crystal & symmetry & functional & electron band mass [m0] \\
\hline
Br₅ClCs₂Pu & Cm & ML-r2SCAN+U+rVV10 & 18.2 \\